Worth remembering: Au0.05Pd0.95Te2 has an ML-estimated compression modulus of 68 gigapascals.